Surrogate-model predictions for real and hypothetical materials (not calculations):

Calculations on the Y(0001)/δ-MoN-type MoN(0001) interface with ML-r2SCAN+rVV10 (remark: this method failed a lab check) yield an ideal work of separation of 4.50 J/m². With ML-r2SCAN+rVV10, we obtain for the Os(0001)/rock salt-type BaO(001) interface (remark: this method failed a lab check) an ideal work of separation of 0.98 J/m². With ML-r2SCAN+rVV10, we obtain for Ru(0001) on NaF(001) (rock salt structure) (remark: this method failed a lab check) an ideal work of separation of 0.44 J/m². Calculations on the Fe(110)/rock salt-type NaF(001) interface with ML-r2SCAN+rVV10 (remark: this method failed a lab check) yield an ideal work of separation of 0.43 J/m². Calculations on the Ir(001)/rutile-type RuO₂(100) interface with ML-r2SCAN+rVV10 (remark: this method failed a lab check) yield an ideal work of separation of 2.86 J/m². Calculations on Sb(0001) on TaC(110) (rock salt structure) with ML-r2SCAN+rVV10 (remark: this method failed a lab check) yield an ideal work of separation of 1.72 J/m². Calculations on the Bi(0001)/Ta-terminated CuAl2-type Ta₂B(001) interface with ML-r2SCAN+rVV10 (remark: this method failed a lab check) yield an ideal work of separation of 1.95 J/m². With ML-r2SCAN+rVV10, we obtain for the Ba(110)/rutile-type MgF₂(110) interface (remark: this method failed a lab check) an ideal work of separation of 0.68 J/m². Calculations on Ti(0001) on SiO2(101) (α-cristobalite structure) with ML-r2SCAN+rVV10 (remark: this method failed a lab check) yield an ideal work of separation of 0.83 J/m². Calculations on Au(111) on Si-ended Mo3Si(110) (A15 structure) with ML-r2SCAN+rVV10 (remark: this method failed a lab check) yield an ideal work of separation of 2.57 J/m². Calculations on Ir(001) on S-ended Ti2SC(0001) (211 MAX structure) with ML-r2SCAN+rVV10 (remark: this method failed a lab check) yield an ideal work of separation of 2.76 J/m². With ML-r2SCAN+rVV10, we obtain for the Mo(110)/MnP-type PtSi(210) interface (remark: this method failed a lab check) an ideal work of separation of 3.75 J/m². Calculations on the CuAu(101)/fluorite-type ThO₂(110) interface with ML-r2SCAN+rVV10 (remark: this method failed a lab check) yield an ideal work of separation of 0.93 J/m². With ML-r2SCAN+rVV10, we obtain for the Ru(0001)/anti-CdI2-type Nb₂C(011̄2) interface (remark: this method failed a lab check) an ideal work of separation of 4.25 J/m². With ML-r2SCAN+rVV10, we obtain for the Ir(001)/V-terminated cubic perovskite-type SrVO₃(001) interface (remark: this method failed a lab check) an ideal work of separation of 2.34 J/m². Calculations on the CuPd(110)/aluminium diboride-type ScB₂(101̄1) interface with ML-r2SCAN+rVV10 (remark: this method failed a lab check) yield an ideal work of separation of 3.53 J/m². With ML-r2SCAN+rVV10, we obtain for the W(110)/rock salt-type TaC(110) interface (remark: this method failed a lab check) an ideal work of separation of 5.40 J/m². With ML-r2SCAN+rVV10, we obtain for the Cu(111)/TiSi₂(010) (C49 type) interface (remark: this method failed a lab check) an ideal work of separation of 3.05 J/m². With ML-r2SCAN+rVV10, we obtain for Nb(110) on MgWO4(010) (wolframite structure) (remark: this method failed a lab check) an ideal work of separation of 1.48 J/m². With ML-r2SCAN+rVV10, we obtain for the V(110)/V-terminated cubic perovskite-type SrVO₃(001) interface (remark: this method failed a lab check) an ideal work of separation of 4.06 J/m². With ML-r2SCAN+rVV10, we obtain for CuAu(101) on Al-ended AlB2(10−14) (aluminium diboride structure) (remark: this method failed a lab check) an ideal work of separation of 2.48 J/m². With ML-r2SCAN+rVV10, we obtain for the Rh(111)/zircon-type YVO₄(110) interface (remark: this method failed a lab check) an ideal work of separation of 1.06 J/m². Calculations on the Cr(110)/S-terminated 211 MAX-type Ti₂SC(0001) interface with ML-r2SCAN+rVV10 (remark: this method failed a lab check) yield an ideal work of separation of 3.01 J/m². Calculations on Bi(0001) on SiO2(100) (rutile structure) with ML-r2SCAN+rVV10 (remark: this method failed a lab check) yield an ideal work of separation of 0.22 J/m². With ML-r2SCAN+rVV10, we obtain for the CuZn(110)/orthorhombic perovskite-type LaScO₃(001) interface (remark: this method failed a lab check) an ideal work of separation of 1.13 J/m². Calculations on AgMg(110) on NbB(010) (CrB structure) with ML-r2SCAN+rVV10 (remark: this method failed a lab check) yield an ideal work of separation of 2.75 J/m². Calculations on the Fe(110)/rock salt-type TiN(110) interface with ML-r2SCAN+rVV10 (remark: this method failed a lab check) yield an ideal work of separation of 3.72 J/m². Calculations on the K(110)/B-type pentoxide-type Ta₂O₅(100) interface with ML-r2SCAN+rVV10 (remark: this method failed a lab check) yield an ideal work of separation of 0.80 J/m². Calculations on the Sn(100)/tugarinovite-type MoO₂(1̄01) interface with ML-r2SCAN+rVV10 (remark: this method failed a lab check) yield an ideal work of separation of 0.60 J/m². Calculations on the Ta(110)/B-terminated aluminium diboride-type YB₂(0001) interface with ML-r2SCAN+rVV10 (remark: this method failed a lab check) yield an ideal work of separation of 6.57 J/m². Calculations on the Sb(0001)/zircon-type ZrSiO₄(100) interface with ML-r2SCAN+rVV10 (remark: this method failed a lab check) yield an ideal work of separation of 0.35 J/m². With ML-r2SCAN+rVV10, we obtain for the CuZn(110)/In₂O₃(011̄2) (corundum type) interface (remark: this method failed a lab check) an ideal work of separation of 1.62 J/m².